{"compound": "Zr3CN2", "space_group": "Immm", "system": "(011) surface plane", "method": "ML-BEEF-vdW, on RPBE's structures", "adsorption energy ΔE_H calculated with the BEEF-vdW functional [eV]": -0.55}
{"compound": "Ni2ScGe2", "space_group": "I4/mmm", "system": "(103) surface plane", "method": "ML-RPBE", "RPBE adsorption energy of H [eV]": 0.10}
{"compound": "Mo4Sc2O15", "space_group": "P-1", "system": "(01-1) surface plane", "method": "ML-RPBE", "*CH3 adsorption energy ΔE from RPBE [eV]": 1.04}
{"compound": "Hf6DySe8", "space_group": "R-3", "system": "(11-20) surface plane", "method": "an ML model of the study of adsorption in HSE06+D4 (starting from r²SCAN's structures)", "E_ads of OH (HSE06+D4) [eV]": -2.63}
{"compound": "NiMo3B3", "space_group": "Cmcm", "system": "(001) surface plane", "method": "ML-RPBE", "*OH adsorption energy ΔE from RPBE [eV]": -0.91}
{"compound": "SnCrO4", "space_group": "Pnna", "system": "(010) surface", "method": "an ML model of the study of adsorption in HSE06 (starting from r²SCAN+rVV10's structures)", "HSE06 ΔE_ads(S) [eV]": 0.59}
{"compound": "Ir3CoFe", "space_group": "R3m", "system": "(11-20) surface plane", "method": "ML-RPBE", "RPBE adsorption energy of C [eV]": 1.46}
{"compound": "NiSrSi2O6", "space_group": "C2/c", "system": "(110) surface plane", "method": "ML-RPBE", "RPBE adsorption energy of N [eV]": 2.41}